crystal & space group & theory & shear modulus [GPa] \\
\hline
scandium tin sulfide (Sc$_{4}$SnS$_{2}$) & No. 63 & ML-r²SCAN+rVV10 & 47 \\
CaS$_{2}$AsO$_{4}$ & No. 5 & ML-r²SCAN+U & 16 \\